* MgSn2As2 (space group F222): ML-r2SCAN+rVV10 heat of formation -0.3 eV per atom
* Zn2AlSbSe2 (space group C222): ML-DFT (r2SCAN) heat of formation -0.6 eV per atom
* Ta3Si3Pb2 (space group P4mm): ML-DFT (r2SCAN) heat of formation -0.2 eV per atom
* Y3Ir2Al7 (space group Cmmm): ML-DFT (r2SCAN) heat of formation -0.7 eV per atom
* Hf3Co8Mg (space group R3m): ML-DFT (r2SCAN) heat of formation -0.2 eV per atom
* CuSnTe4 (space group Pmma): ML-r2SCAN+rVV10 heat of formation -0.1 eV per atom
* W4In3 (space group P321): ML-DFT (r2SCAN) heat of formation 0.2 eV per atom
* NdGa2In2 (space group C2/m): ML-DFT (r2SCAN) heat of formation -0.4 eV per atom
* Pt4ZnAl3 (space group I4/mmm): ML-DFT (r2SCAN) heat of formation -0.9 eV per atom
* Cr2P3H24C36N9Cl4 (space group C2): ML-r2SCAN+rVV10 heat of formation -0.1 eV per atom
* NaNp4O12 (space group P-1): ML-r2SCAN+U heat of formation -2.9 eV per atom
* HgSc2Se4 (space group I-4): ML-r2SCAN+rVV10 heat of formation -1.3 eV per atom